Rb2Co2PdO6 [C2/m] by ML-DFT-HSE06 → predicted least direct gap 3.56 eV
CsLiSbCl6 [P312] by ML-DFT-HSE06 → predicted least direct gap 1.36 eV
MgB18H13Br2Cl3 [C2] by ML-DFT-HSE06 → predicted least direct gap 5.13 eV
Pb2MnSi2O7F [P4bm] by ML-DFT-HSE06 → predicted least direct gap 3.73 eV
K2Zn5N4 [Cmcm] by ML-DFT-HSE06 → predicted least direct gap 1.51 eV
Rb3Sc3ZrSe8 [R-3m] by ML-DFT-HSE06 → predicted least direct gap 1.90 eV
ScNb3RuO10 [C2/c] by ML-DFT-r2SCAN → predicted least direct gap 0.84 eV
Cs3HBr2 [P-3m1] by ML-r2SCAN+rVV10 → predicted least direct gap 3.53 eV